Surrogate-model predictions

When TiSi2(010) [Cmcm] grown on BeP2(110) [C2/c] is calculated with ML-predicted r2SCAN+rVV10 (remark: this method failed a lab check: work of separation), the work of separation is 1.74 J/m2.
When FeNi3(111) [Pm-3m] grown on Cu(110) [Fm-3m] is calculated with ML-predicted r2SCAN+rVV10, the work of separation is 3.33 J/m2.
We ran ML-predicted r2SCAN+rVV10 on Cu3Au(111) [Pm-3m] grown on Ir(111) [Fm-3m] and found that its work of separation is 4.27 J/m2.
When Zr3Te(101) [I-4] grown on Dy(0001) [P63/mmc] is calculated with ML-predicted r2SCAN+rVV10, the work of separation is 2.28 J/m2.
We ran ML-predicted r2SCAN+rVV10 on VB(010) [Cmcm] grown on MgSiAs2(101) [I-42d] (remark: this method failed a lab check: work of separation) and found that its work of separation is 2.89 J/m2.
We ran ML-predicted r2SCAN+rVV10 on RbAu(110) [Pm-3m] grown on LaInO3(001) [Pnma] and found that its work of separation is 1 J/m2.
When NdZn(110) [Pm-3m] grown on Ni3P(100) [I-4] is calculated with ML-predicted r2SCAN+rVV10, the work of separation is 3.05 J/m2.
When Be(0001) on BaF2(110) (fluorite structure) is calculated with ML-predicted r2SCAN+rVV10 (remark: this method failed a lab check: a work of adhesion's change between two substrates), the work of separation is 0.28 J/m2.
When Ti2GaC(10-10) [P63/mmc] grown on Ti(10-10) [P63/mmc] is calculated with ML-predicted r2SCAN+rVV10, the work of separation is 3.55 J/m2.
When SnO(001) [P4/nmm] grown on InF3(11-20) [R-3c] is calculated with ML-predicted r2SCAN+rVV10, the work of separation is 0.7 J/m2.
When RbYS2(10-11) [R-3m] grown on RbLaSe2(10-14) [R-3m] is calculated with ML-predicted r2SCAN+rVV10, the work of separation is 0.33 J/m2.
When P4/mbm Mo3B2(110) on R-3m RbNdSe2(10-14) is calculated with ML-predicted r2SCAN+rVV10 (remark: this method failed a lab check: work of separation), the work of separation is 1.56 J/m2.
When HoHg(110) [Pm-3m] grown on Li3Sb(110) [Fm-3m] is calculated with ML-predicted r2SCAN+rVV10 (remark: this method failed a lab check: work of separation), the work of separation is 1.35 J/m2.
When TaS3(10-2) [P21/m] grown on SrIn2O4(001) [Pnma] is calculated with ML-predicted r2SCAN+rVV10 (remark: this method failed a lab check: work of separation), the work of separation is 0.8 J/m2.
When Fm-3m LaSe(100) on P63/mmc NbSe2(0001) is calculated with ML-predicted r2SCAN+rVV10, the work of separation is 1.87 J/m2.
We ran ML-predicted r2SCAN+rVV10 on SrSnO3(010) [Pnma] grown on K2PtS2(001) [Immm] and found that its work of separation is 0.6 J/m2.